Q: What does ML-r2SCAN give for tetragonal CrTiMoO$_6$ (P4$_2$nm) (remark: without LO-TO splitting)?
A: The top zone-centre optical mode is 799 cm^-1.

Q: What does ML-r²SCAN+rVV10 give for Rb6BaI8 (P-3m1) (remark: without LO-TO splitting)?
A: The top zone-centre optical mode is 121 cm^-1.

Task: estimate the ML-r2SCAN result for triclinic ScGa$_3$Ge$_2$As$_2$P$_2$ (P1) (remark: without LO-TO splitting).
Answer: top zone-centre optical mode 367 cm^-1

Task: estimate the ML-r2SCAN result for Li4Mg3O5 (R-3m) (remark: without LO-TO splitting).
Answer: top zone-centre optical mode 686 cm^-1

Task: estimate the ML-r2SCAN result for rhombohedral TiTaN$_2$ (R$\bar{3}$m) (remark: without LO-TO splitting).
Answer: top zone-centre optical mode 566 cm^-1

Task: estimate the ML-r²SCAN+rVV10 result for monoclinic HfC$_2$O$_4$ (C2/c) (remark: without LO-TO splitting).
Answer: top zone-centre optical mode 1736 cm^-1

Task: estimate the ML-r2SCAN result for monoclinic Li$_3$FeSi$_2$O$_7$ (P2$_1$) (remark: without LO-TO splitting).
Answer: top zone-centre optical mode 1039 cm^-1

Q: What does ML-r²SCAN+rVV10 give for orthorhombic CuNiBC$_4$NO$_4$ (Cmc2$_1$) (remark: without LO-TO splitting)?
A: The top zone-centre optical mode is 2324 cm^-1.